Rough figures, taken from calculations and perturbed at random

compound & space group & case & functional & remark & result \\
\hline
Nb & Im-3m & molybdenum hopping via vacancies, bcc, on Nb's site, paired with a vacancy of Nb & approximate r2SCAN & - & kinetic barrier to long-range diffusion (in all three dimensions) 1.12 eV \\
SiC & - & vacancy-assisted Al on Si sites (with V_Si), q = -1, 4H, unpaired electrons: 2 & approximate r2SCAN & - & migration barrier (within the (0 0 1) plane) 4.98 eV \\
Y2O3 & Ia-3 & interstitial Zr diffusion, bixbyite, charge +2 & approximate r2SCAN & If the spin changes on the way, to 2 unpaired electrons, the barrier in r2SCAN could be as low as 2.01 eV; If the spin changes on the way, to 2 unpaired electrons, the barrier in HSE06 could be as low as 1.94 eV & migration barrier (in all three dimensions) 2.1 eV \\
GeO2 & P42/mnm & Cu migration by the interstitial mechanism, rutile, charge +2, unpaired electrons: 1 & approximate r2SCAN & - & diffusion barrier (along [0 0 1]) 0.65 eV \\
ZrSiO4 & - & substitutional F on the O sublattice diffusing with a O vacancy in charge state +3, zircon-type & approximate r2SCAN & The r2SCAN search in 324 sites also met a path whose top is at only about 2.3 eV & rate-limiting migration barrier (in all three dimensions) 3.26 eV \\
TiO2 & - & Hf_Ti-V_Ti pair in the -4 charge state, rutile & approximate HSE06 & - & diffusion barrier (along [0 0 1]) 2.3 eV \\
zinc-blende ZnSe & - & +3 state of interstitial Al atoms & approximate HSE06 & In r2SCAN a form with the displaced host atom further from the guest, or the host further rearranged, lies up to 0.2 eV below the lowest compact form & migration barrier (in all three dimensions) 1.27 eV \\